Learned estimates of DFT results for real and hypothetical materials (not first-principles results)

We ran ML-r²SCAN+rVV10 on the CuHg$_{2}$InSe$_{4}$ (101) surface [I-4] and found that its γ$_{surf}$ is 0.45 J/m^2. When ZnAl$_{2}$GeSe$_{6}$ [C2] is calculated with ML-r²SCAN and r²SCAN+rVV10, the optical permittivity ε$_{opt}$ is 6.33. We ran ML-r²SCAN+rVV10 on the (310) surface of GeTe [P213] and found that its γ$_{surf}$ is 0.38 J/m^2. When Y(0001) on NaTaO3(010) (orthorhombic perovskite structure) is calculated with ML-r²SCAN+rVV10 (remark: this method failed a lab check), the work of separation W$_{sep}$ is 1.53 J/m^2. We ran ML-DFT (PBEsol) on Ir$_{3}$Mn$_{3}$P [R-3m] and found that its formation enthalpy is -0.19 eV per atom. When the (110) surface of KTaB2O6 [Pmn21] (from the bulk band edges) is calculated with ML-r2SCAN meta-GGA, the ionization potential (IP) is 6.62 eV. We ran ML-r²SCAN with HSE06 band edges on interstitial oxygen in Ba$_{2}$In$_{2}$O$_{4}$(O$_{2}$) [Amm2] (at the defect's most favorable μ limit) (remark: further charges may be stable) and found that its formation energy ΔE$_{f}$ with the Fermi level at the center of the bandgap is 1.61 eV. When a-Sb$_{27}$Si$_{7}$Te$_{38}$S$_{28}$ is calculated with an ML model of a learned potential, the density (d) is 4.77 g/cc. When arsenic on the iron site in Fe$_{4}$As$_{2}$O$_{11}$ [Pmm2] (at the defect's most favorable μ limit) is calculated with ML-r²SCAN with HSE06 band edges (remark: further charges may be stable), the formation energy ΔE$_{f}$ with the Fermi level at the center of the bandgap is 1.18 eV. We ran ML-r²SCAN+rVV10 on SrCaCuSb$_{2}$ [Cmc2$_{1}$] and found that its bulk modulus K is 45.2 GPa. When a dilute Al solute in Ni [Fm-3m] is calculated with ML-r2SCAN meta-GGA, the ΔH$_{sol}$ (elemental solute reference) is -1.50 eV. We ran ML-r2SCAN meta-GGA on MgTiO$_{3}$ [R-3] and found that its α$_{V}$/3 at room temperature is 8.1 ppm/°C.